Machine-learning estimates for real and hypothetical materials (not simulated directly).

Task: estimate the ML-r2SCAN+U result for Rb3VO4 (rubidium orthovanadate) (#62).
Answer: E_form -2.31 eV/atom

Task: estimate the ML-r²SCAN result for DyLa3S6 (R-3) (remark: 4f levels left out).
Answer: estimated bandgap 3.12 eV

Task: estimate the ML-r²SCAN result for an isolated La solute atom in face-centered cubic aluminum.
Answer: solution energy relative to the elemental solute 0.45 eV

Q: What does ML-r2SCAN+rVV10 give for C16H22N2 (#2)?
A: The mh* is 6.0 m0.

Task: estimate the ML-r²SCAN result for Co63Fe6Hf6B25 metallic glass (remark: a learned potential made the glass; the modulus is about 15% above a fully relaxed glass's).
Answer: E 190 GPa

Q: What does ML-r²SCAN give for LuMgAlSiN4 (#2)?
A: The ε_elec from r2SCAN is 4.95.

Task: estimate the ML-HSE result for Sr4Tc3RhN4 (Cmcm).
Answer: E_form -0.55 eV/atom

Task: estimate the ML-GGA-PBEsol result for intermetallic WNi6 (#63).
Answer: modulus of rigidity (G) 99 GPa